Surrogate-model predictions

- monoclinic HfO2, first-neighbour pair formed by the Na_Hf substitutional defect and a single B atom replacing Hf: ML-predicted HSE06 binding energy for B_Hf(0) + Na_Hf(0) → B_Hf–Na_Hf(0) 1.73 eV
- 4H-SiC, Be in place of one Si atom paired with a N atom occupying a Si site: estimated HSE06 binding energy (positive if they attract) (between neutral defects) 2.59 eV
- theta-Al2O3, Sn on Al's site next to a vacancy of Al: ML-predicted HSE06 association energy for Sn_Al(-1) + v_Al(-3) → Sn_Al–v_Al(-4) -0.62 eV
- w-AlN, Zn occupying one Al site next to interstitial Fe: estimated HSE06 binding energy (positive if they attract) (between neutral defects) 3.5 eV